# Values estimated by a neural network for real and hypothetical materials (not first-principles results)

When orthorhombic ScInMoO6 [Pbcn] is calculated with ML-r²SCAN (remark: without LO-TO splitting), the highest zone-center phonon frequency is 835 cm⁻¹.
We ran ML-r²SCAN0 on Ba6Sr15Ca4O40 [Cmc21] (remark: without LO-TO splitting) and found that its highest zone-center phonon frequency is 1019 cm⁻¹.
We ran ML-r²SCANh on tetragonal Sr3La3O8 [P4/nbm] (remark: without LO-TO splitting) and found that its highest zone-center phonon frequency is 592 cm⁻¹.
When tetragonal TbAgS2 [I4_1md] is calculated with ML-r²SCANh (remark: without LO-TO splitting), the highest zone-center phonon frequency is 296 cm⁻¹.
When cubic NaMgH3 [Fm-3m] is calculated with ML-r²SCAN+rVV10 (remark: without LO-TO splitting), the highest zone-center phonon frequency is 1425 cm⁻¹.
We ran ML-r²SCANh on tetragonal CaWO4 [I4_1/a] (remark: without LO-TO splitting) and found that its highest zone-center phonon frequency is 951 cm⁻¹.
We ran ML-r²SCAN on Be3WO6 [P21/c] (remark: without LO-TO splitting) and found that its highest zone-center phonon frequency is 1004 cm⁻¹.
We ran ML-r²SCAN on monoclinic CaZrGe2O7 [C2] (remark: without LO-TO splitting) and found that its highest zone-center phonon frequency is 893 cm⁻¹.